Properties predicted by machine learning for real and hypothetical materials (not simulated directly):

face-centered cubic Rh(110) on cubic BaSnO3(100) / ML-r²SCAN+rVV10 (remark: this method failed a lab check) / work of separation W_sep 2.23 J/m2
Fd-3m Si(110) on Cm ScAl3N4(010) [wurtzite (11-20)] / ML-r²SCAN+rVV10 (remark: this method failed a lab check) / work of separation W_sep 2.17 J/m2
α-Al(110) on cubic C(111), fit 3 / ML-r²SCAN+rVV10 (remark: this method failed a lab check) / work of separation W_sep 4.99 J/m2
Fm-3m ThN(100) on P-421m BaS3(001) / ML-r²SCAN+rVV10 (remark: this method failed a lab check) / work of separation W_sep 2.80 J/m2
cubic AuZn(100) on cubic ErNiSb(110) / ML-r²SCAN+rVV10 (remark: this method failed a lab check) / work of separation W_sep 2.29 J/m2
orthorhombic CrSBr(001) on rosiaite-type PbSb2O6(10-12) / ML-r²SCAN+rVV10 (remark: this method failed a lab check) / work of separation W_sep 0.22 J/m2
hexagonal Ta2GaC(0001) on monoclinic Y2SiO5(10-1) / ML-r²SCAN+rVV10 (remark: this method failed a lab check) / work of separation W_sep 1.63 J/m2
NaCl-type InTe(110) on trigonal BaMg2As2(0001), fit 2 / ML-r²SCAN+rVV10 (remark: this method failed a lab check) / work of separation W_sep 0.65 J/m2
cubic PtSn2(111) on cubic ZnAl2O4(100), fit 2 / ML-r²SCAN+rVV10 (remark: this method failed a lab check) / work of separation W_sep 1.34 J/m2
orthorhombic BaSiN2(010) on CsCl-type VTc(110) / ML-r²SCAN+rVV10 (remark: this method failed a lab check) / work of separation W_sep 0.81 J/m2
Fm-3m YH2(111) on Pmn21 Te2SO7(010) / ML-r²SCAN+rVV10 (remark: this method failed a lab check) / work of separation W_sep 1.27 J/m2
cubic C(110) on rhombohedral CuRhO2(10-14) / ML-r²SCAN+rVV10 (remark: this method failed a lab check) / work of separation W_sep 3.30 J/m2
cubic ZrN(100) on tetragonal Ir3Si(101) / ML-r²SCAN+rVV10 (remark: this method failed a lab check) / work of separation W_sep 3.53 J/m2
hexagonal TaB2(10-11) on cubic Ca(100) / ML-r²SCAN+rVV10 (remark: this method failed a lab check) / work of separation W_sep 1.92 J/m2
cubic InAs(110) on hexagonal CdSe(10-10) / ML-r²SCAN+rVV10 (remark: this method failed a lab check) / work of separation W_sep 0.62 J/m2
P63/mmc Ru(0001) on P4mm PbTiO3(100) / ML-r²SCAN+rVV10 (remark: this method failed a lab check) / work of separation W_sep 1.95 J/m2
Fm-3m LaMg3(111) on R-3m KDyS2(10-14), fit 2 / ML-r²SCAN+rVV10 (remark: this method failed a lab check) / work of separation W_sep 0.79 J/m2
monoclinic Cu2SnS3(010) on rhombohedral RbLuO2(10-14), fit 2 / ML-r²SCAN+rVV10 (remark: this method failed a lab check) / work of separation W_sep 0.74 J/m2
M-LiTa3O8(010) on orthorhombic Ca3VN3(100) / ML-r²SCAN+rVV10 (remark: this method failed a lab check) / work of separation W_sep 1.57 J/m2
hexagonal Nb2AlC(10-10) on C49 ZrSi2(010) / ML-r²SCAN+rVV10 (remark: this method failed a lab check) / work of separation W_sep 2.84 J/m2
face-centered cubic Pt(111) on tetragonal LaCuOS(001) / ML-r²SCAN+rVV10 (remark: this method failed a lab check) / work of separation W_sep 2.17 J/m2
orthorhombic Pd2B(101) on hexagonal WSe2(0001) / ML-r²SCAN+rVV10 (remark: this method failed a lab check) / work of separation W_sep 0.74 J/m2
tetragonal TaO2(110) on P5Si3(100) [I4/mcm] / ML-r²SCAN+rVV10 (remark: this method failed a lab check) / work of separation W_sep 1.19 J/m2
delafossite PtCoO2(0001) on marcasite-type OsSb2(010) / ML-r²SCAN+rVV10 (remark: this method failed a lab check) / work of separation W_sep 3.66 J/m2